Estimates, from a fitted model

# ML-estimated Young's modulus [GPa]; ML-estimated Debye temperature [K]; ML-estimated volume modulus [gigapascals]; ML-estimated formation enthalpy [eV/atom]
MoBe3N4 (Pmn21): 270, 824, 178, -0.9
S8Ru5: 250, 482, 180, -0.61
La0.36Ce0.64: 34, 133, 22.3, -0.06
Ta0.9604Nb0.0196Ti0.98V0.04C2: 518, 693, 290, -0.9
Ca2ZnCoN2 (Pmmm): 130, 411, 87, -0.74
Al3W5: 330, 401, 244, -0.09
Ce0.05Pr0.95P: 120, 319, 88, -1.7
Bi4Ca5 (Pnma): 46, 172, 39.2, -0.9